ML estimates for known or invented materials

We ran ML-DFT-r2SCAN on a (101) slab of tetragonal ordered Na0.5Li0.5InTe2 [I-4] and found that its γ_surf is 0.29 J/m2.
We ran ML-DFT-r2SCAN on amorphous SiO2/HfO2 with a mixed-oxide dipole layer (75% Ce, 25% Ge) (remark: a learned potential made the glass; this method failed a lab check; the HfO2 is largely crystalline) and found that its Vth shift is -0.467 V.
We ran ML-DFT-HSE06 on a (111) slab of orthorhombic Ca2OSe [Cmcm] (from the bulk band edges) and found that its IP is 4.82 eV.
When amorphous SiO2/HfO2 with an oxide layer of 75% Po and 25% Te is calculated with ML-DFT-r2SCAN (remark: a learned potential made the glass; this method failed a lab check; the HfO2 is largely crystalline), the Vth shift is -0.891 V.
When orthorhombic SrPdS2 [Cmcm] is calculated with ML-r2SCAN+rVV10, the direction-averaged phonon thermal conductivity of the isotopically pure crystal at 300 K from the Boltzmann transport equation with r2SCAN is 2.70 W/mK.
We ran ML-r2SCAN+rVV10 on the Sr–Y antisite pair in monoclinic BaSrY2S5 [P2_1/m] (charge: 0) and found that its antisite pair formation energy (nearby sites) is 0.93 eV.
When TiPd4Ir2 [R-3m] is calculated with ML-DFT-r2SCAN, the bare plasma frequency ωpl is 4.93 eV.
We ran ML-r2SCAN+rVV10 on a SiC (110) (F-43m)/B1 HoN (100) stack (remark: this method failed a lab check) and found that its work of separation (WoS) is 1.61 J/m2.
When the VSe2/single-layer SnS junction is calculated with ML-r2SCAN+rVV10 with HSE06 band edges (remark: this method failed a lab check), the n-type SBH is 1.78 eV.
We ran an ML model of the study of adsorption in HSE06 (starting from r2SCAN's structures) on a (001) slab of orthorhombic Mg2InAlO5 [Cmcm] and found that its ΔE_H* (HSE06) is 0.03 eV.
When tetragonal Sc2ZrGaN [P4/mmm] is calculated with ML-DFT-r2SCAN, the formation energy from the elements is -1.18 eV atom⁻¹.
When orthorhombic SrSi2Rh10S15O4 [Pnma] is calculated with ML-r2SCAN+U (remark: without LO-TO splitting), the top zone-centre optical mode is 817 cm-1.
We ran an ML model of the study of adsorption in HSE06+D4 (starting from r2SCAN's structures) on a (102) slab of tetragonal Ra3Al2O6 [I4/mmm] and found that its O adsorption energy (HSE06+D4) is 1.40 eV.
When a (211) slab of tetragonal Pt30OsSi9 [I4/m] is calculated with ML-BEEF-vdW, on RPBE's structures, the ΔE_ads of O* (DFT, BEEF-vdW) is 0.08 eV.
We ran ML-DFT-r2SCAN on rhombohedral Hf4C3P [R-3m] and found that its bulk modulus B0 is 216 GPa.
When TiPt3 on AlN(0001) is calculated with ML-r2SCAN with HSE06 band edges (remark: this method failed a lab check), the n-type SBH is 3.29 eV.
We ran ML-r2SCAN+rVV10 with HSE06 band edges on As on S's site in GeSeS [P21/c] (remark: further charges may be stable) and found that its acceptor ionization energy (0/1−) is 1.52 eV.
We ran ML-DFT-r2SCAN on a (100) slab of cubic InFe4Ge2Au [Fm-3m] and found that its vacuum work function is 4.40 eV.
When CaTiCd2O5 [Pbam] is calculated with ML-DFT-r2SCAN, the predicted band gap is 2.20 eV.
We ran an ML model of a dielectric-dependent hybrid+SOC on Sr0.5Pb0.5Sn0.75Ti0.25O3/BiScO3 on SrHfO3(001) (remark: this method failed a lab check) and found that its valence band discontinuity ΔEv (positive if higher in the first layer) is -0.14 eV.
We ran ML-r2SCAN0 on cubic KBaScWO6 [F-43m] and found that its formation energy from the elements is -3.02 eV atom⁻¹.
We ran ML-DFT-r2SCAN on Y4CeGa2 [R-3m] and found that its predicted band gap is 0.00 eV.
When P213 CoSi(100) on Fd-3m La2Sn2O7(100) is calculated with ML-r2SCAN+rVV10 (remark: this method failed a lab check), the work of separation (WoS) is 1.79 J/m2.
When a Fe2P-type Pd2Si (10-10)/orthorhombic TlF (100) stack is calculated with ML-r2SCAN+rVV10 (remark: this method failed a lab check), the work of separation (WoS) is 0.62 J/m2.
When a-SiO2-Ta2O5 (27.4 mol% Ta2O5, balance SiO2) is calculated with ML-DFT-r2SCAN (remark: a learned potential made the glass), the predicted band gap Eg including band-tail states is 4.04 eV.
When cubic BaO (100)/trigonal Pr2O3 (0001) is calculated with ML-r2SCAN+rVV10 with HSE06 band edges (remark: 4f levels left out), the valence band discontinuity ΔEv (positive if higher in the film) is 1.06 eV.
When Ca3Hf3Ti2Al4InSi2 [P1] is calculated with ML-DFT-r2SCAN, the bare plasma frequency ωpl is 1.92 eV.
We ran ML-DFT-r2SCAN on Tl3Cr2HfS6 [C2/m] and found that its formation energy from the elements is -1.01 eV atom⁻¹.
We ran ML-DFT-r2SCAN on a-Ta2O5-SiO2 (27.6 mol% SiO2, balance Ta2O5) (remark: a learned potential made the glass) and found that its static dielectric constant is 15.2.
We ran ML-DFT-r2SCAN on Y5Si3 on GaSb(110) and found that its interface energy is -0.56 J/m2.
We ran ML-DFT-r2SCAN on the (010) surface of AcY11Al12N24 [Pm] and found that its γ_surf is 1.58 J/m2.
When a neutral W-site vacancy (V_W) in orthorhombic Ti3W13 [Amm2] (tungsten-rich environment) is calculated with ML-DFT-r2SCAN, the defect formation enthalpy ΔHf is 3.67 eV.